Approximate values: calculated results with some random noise added.

Note that the approximate r2SCAN meta-GGA migration barrier (in all three dimensions) for interstitial N diffusion in fcc iridium is about 2.50 eV.
For interstitial Sn diffusion in wurtzite aluminum nitride (q=0) (remark: r2SCAN's barrier changed by +0.33 eV from the smaller supercell to the larger, so it may not be converged in the cell's size), the migration barrier (within the (0 0 1) plane) expected from approximate HSE06 hybrid DFT is about 0.81 eV.
We consider interstitial Ni diffusion in zinc-blende gallium antimonide (q=0), for which the approximate r2SCAN meta-GGA migration barrier (in all three dimensions) is about 0.32 eV.
The short answer is that the approximate HSE06 hybrid DFT migration barrier (within the (0 0 1) plane) for the F–vacancy pair moving on the O sublattice in hexagonal lanthana (q=+3) (remark: The guest and the vacancy have formal charges of one sign, so they may repel, and be kept together only by the definition) is about 0.5 eV.
With the approximate r2SCAN meta-GGA functional, the migration barrier (in all three dimensions) for interstitial Ru diffusion in tetragonal STO (q=+4, unpaired electrons: 2) (remark: The search reached its limit of time before it had tried every likely hop, so a lower path is likelier than usual; The test that the top is a first-order saddle didn't settle) works out to about 0.56 eV.
For Pt migration by the interstitial mechanism in ZnSe (F-43m, zinc-blende, charge 0), the migration barrier (in all three dimensions) at the approximate r2SCAN meta-GGA level of theory is 0.61 eV.
For the migration barrier (in all three dimensions) for interstitial H diffusion in ordered zinc-blende Si₀.₅Ge₀.₅ (q=-1), the approximate r2SCAN meta-GGA value is 0.75 eV.
Using approximate HSE06 hybrid DFT, we find that the migration barrier (in all three dimensions) for interstitial Mg diffusion in zinc-blende boron nitride (q=+2) is about 0.88 eV.
